Estimates for ideal, clean interfaces

P42/mnm MgF2(100) on Pnma PbCl2(101) was studied in surrogate r2SCAN+rVV10, where its work of interfacial separation equals 0.41 J/m^2.

Within surrogate r2SCAN+rVV10, R-3m KErTe2(10-14) on F-43m ScPtSb(110) is found to have a work of interfacial separation of 0.92 J/m^2.

P63/mmc Ti(10-11) on F-43m ThNiSn(110) was studied in surrogate r2SCAN+rVV10 (remark: this method failed a lab check: work of separation), where its work of interfacial separation equals 2.92 J/m^2.

Within surrogate r2SCAN+rVV10, P63/mmc Ti2GaN(0001) on Fd-3m LaRh2(100) is found to have a work of interfacial separation of 4.06 J/m^2.

Pa-3 PdAs2(111) on Fm-3m Ni(111) was studied in surrogate r2SCAN+rVV10, where its work of interfacial separation equals 3.16 J/m^2.

Fm-3m Pt(110) on Pnma LaYO3(100) was studied in surrogate r2SCAN+rVV10 (remark: this method failed a lab check: work of separation), where its work of interfacial separation equals 1.9 J/m^2.

Within surrogate r2SCAN+rVV10, hexagonal ScAl3C3 (0001) on cubic CaO (100) is found to have a work of interfacial separation of 1.47 J/m^2.

Within surrogate r2SCAN+rVV10, F-43m ZnS(110) on Cmm2 V2MoO8(010) is found to have a work of interfacial separation of 0.65 J/m^2.

Within surrogate r2SCAN+rVV10, P63/mmc AuSn(10-11) on Cmce KO(111) (remark: this method failed a lab check: work of separation) is found to have a work of interfacial separation of 0.57 J/m^2.

Within surrogate r2SCAN+rVV10, P4/mbm YB4(110) on Pm-3m PbTiO3(100) (remark: this method failed a lab check: work of separation) is found to have a work of interfacial separation of 2.77 J/m^2.

β-W (100) on body-centered tetragonal In (110) was studied in surrogate r2SCAN+rVV10, where its work of interfacial separation equals 3.03 J/m^2.

Within surrogate r2SCAN+rVV10, orthorhombic FeAl6 (111) on cubic BaTe (100) (remark: this method failed a lab check: work of separation) is found to have a work of interfacial separation of 0.73 J/m^2.

Within surrogate r2SCAN+rVV10, I-42d CuInSe2(101) on R-3m NaScO2(0001) is found to have a work of interfacial separation of 0.53 J/m^2.

Within surrogate r2SCAN+rVV10, trigonal Ti2O (0001) on δ-NbN (100) is found to have a work of interfacial separation of 3.88 J/m^2.

Within surrogate r2SCAN+rVV10, hexagonal V2AlC (0001) on palmierite-type Ba3P2O8 (0001) (remark: this method failed a lab check: work of separation) is found to have a work of interfacial separation of 0.73 J/m^2.

Within surrogate r2SCAN+rVV10, hexagonal Co (10-10) on marcasite-type CuSe2 (001) is found to have a work of interfacial separation of 2.62 J/m^2.

Fd-3m YRh2(110) on F-43m TaRuSb(110) was studied in surrogate r2SCAN+rVV10 (remark: this method failed a lab check: work of separation), where its work of interfacial separation equals 3.47 J/m^2.

orthorhombic FeP2 (010) on tetragonal SrHCl (001) was studied in surrogate r2SCAN+rVV10, where its work of interfacial separation equals 0.22 J/m^2.

Within surrogate r2SCAN+rVV10, P-3m1 SnSe2(0001) on I41/amd YPO4(100) is found to have a work of interfacial separation of 0.28 J/m^2.

Within surrogate r2SCAN+rVV10, hexagonal Co (0001) on cubic RbCaF3 (100) (remark: this method failed a lab check: work of separation) is found to have a work of interfacial separation of 0.51 J/m^2.

tetragonal ZrH2 (101) on zircon-type ZrSiO4 (100) was studied in surrogate r2SCAN+rVV10 (remark: this method failed a lab check: work of separation), where its work of interfacial separation equals 1.27 J/m^2.

Within surrogate r2SCAN+rVV10, hexagonal TiSe (10-10) on tetragonal CdSiAs2 (110) (remark: this method failed a lab check: work of separation) is found to have a work of interfacial separation of 0.68 J/m^2.

Within surrogate r2SCAN+rVV10, rhombohedral MoS2 (0001) on hexagonal TlInS2 (0001) is found to have a work of interfacial separation of 0.25 J/m^2.

Within surrogate r2SCAN+rVV10, cubic ScSb (100) on D0a TaNi3 (001) is found to have a work of interfacial separation of 2.51 J/m^2.

hexagonal MnAs (10-10) on cubic MgAl2O4 (100) was studied in surrogate r2SCAN+rVV10 (remark: this method failed a lab check: work of separation), where its work of interfacial separation equals 1.45 J/m^2.

hexagonal PdTe (10-10) on hexagonal WC (10-10) was studied in surrogate r2SCAN+rVV10, where its work of interfacial separation equals 1.79 J/m^2.

Within surrogate r2SCAN+rVV10, R-3c Ni3C(11-23) on I-42d CuAlS2(103) (remark: this method failed a lab check: work of separation) is found to have a work of interfacial separation of 2.14 J/m^2.

perovskite KMgH3 (110) on tetragonal CuGaSe2 (101) was studied in surrogate r2SCAN+rVV10, where its work of interfacial separation equals 0.92 J/m^2.

tetragonal TiSb2 (110) on tetragonal SnO2 (101) was studied in surrogate r2SCAN+rVV10 (remark: this method failed a lab check: work of separation), where its work of interfacial separation equals 3.06 J/m^2.

CuAu (101)/LaAlO3 (11−20) (rhombohedral perovskite type) was studied in surrogate r2SCAN+rVV10 (remark: this method failed a lab check: a work of adhesion's change between two substrates), where its work of separation (WoS) equals 1.16 J/m^2.

L12 CuAu3 (100) on orthorhombic Pd7Se4 (010) was studied in surrogate r2SCAN+rVV10, where its work of interfacial separation equals 2.49 J/m^2.

Within surrogate r2SCAN+rVV10, P-3m1 PdTe2(0001) on I4/mcm Mo5Si3(100) is found to have a work of interfacial separation of 2.46 J/m^2.